All values below are estimates from a machine-learned model of what the named method would give, not calculations or measurements. Some random noise has been added.

The estimated DFT-HSE06 functional places the binding energy (positive if they attract) (between neutral defects) for Liᵢ-Ptᵢ in B1 MgO at 2.1 eV.
Estimated DFT-HSE06 predicts the binding energy (positive if they attract) (between neutral defects) for the Mg-Pd pair (Mg_Hf–Pdᵢ) in HfO₂ (No. 29) to be 5.63 eV.
The value we adopt for the estimated DFT-HSE06 complex binding energy for neutral pair from neutral constituents (isolated defects minus complex) of Cr on Ca's site next to interstitial Ta in CaF2 (Fm-3m) is 4.2 eV.
Density functional theory with estimated DFT-HSE06 puts the binding energy for neutral defects (isolated defects minus complex) for interstitial Cr next to interstitial Pt in α-quartz SiO2 (P3221) at about 2.4 eV.
Estimated DFT-HSE06 predicts the pair binding energy (energy of the isolated neutral defects minus that of the neutral pair) for Zn occupying one Mo site and the As_S substitutional defect in adjacent positions in the single-layer MoS2 lattice to be 0.91 eV.
In estimated DFT-HSE06, the defect-pair binding energy associated with substitutional Si on the Se site next to Al substituting for W in single-layer WSe2 (remark: all defects neutral) is about 1.1 eV.
We report the estimated DFT-HSE06 E_b (neutral pair from neutral constituents, energy cost of separating the pair) for the copper-aluminum pair (Cu_{i}–Al_{i}) in rutile SnO2 (No. 136) as -0.2 eV.
The pair binding energy (neutral defects, isolated defects minus complex) for interstitial Fe next to interstitial Ta in ZnTe (F-43m), according to estimated DFT-HSE06, is 2.2 eV.
For an Y substitutional on Ga next to the As vacancy in cubic gallium monoarsenide, estimated DFT-HSE06 gives the association energy for neutral defects (energy cost of separating the pair) as 1.5 eV.
